The following values are all machine-learning estimates of the named functional's results, rather than calculations or measurements. Some random noise has been added.

Here the pairing energy for neutral pair from neutral constituents (energy released on pairing) for a pair made of Hf on a lattice site and La on a lattice site in Ge is given by ML-estimated HSE06 hybrid DFT as about 2.5 eV.
Result for substitutional S at the IrO₂/Si (111) interface (remark: an idealized interface), ML-estimated r2SCAN meta-GGA level, segregation energy: -3.0 eV.
What does ML-estimated HSE06 hybrid DFT give for the E_bind for neutral pair from neutral constituents (energy released on pairing) of a complex of Ti in an interstitial position and W in an interstitial position (Ti_i–W_i) in AlN (aluminum nitride)? 2.5 eV.
In ML-estimated r2SCAN meta-GGA, the minimum segregation energy (interface minus semiconductor interior, at the most favourable site) associated with an interstitial Fe atom at the a-Ga₂O₃/Si (001) interface (remark: an idealized interface; a learned potential made the glass) is about 0.01 eV.
For the binding energy (neutral pair from neutral constituents, energy cost of separating the pair) of a barium–carbon defect pair (Ba_{Si}–C_{Si}) in silicon, ML-estimated HSE06 hybrid DFT yields 1.8 eV.
